Properties predicted by machine learning for possibly hypothetical materials (not calculations)

Calculations on the BaMoO₄(001)/NdSF(001) heterojunction with ML-r²SCAN+rVV10 with HSE06 band edges (remark: 4f levels left out) yield a band offset VBM(BaMoO₄) − VBM(NdSF) of -2.31 eV.

With ML-r²SCAN+rVV10 with HSE06 band edges, we obtain for the CaMg₂As₂(0001)/CdCl₂(0001) heterojunction a band offset VBM(CaMg₂As₂) − VBM(CdCl₂) of 4.82 eV.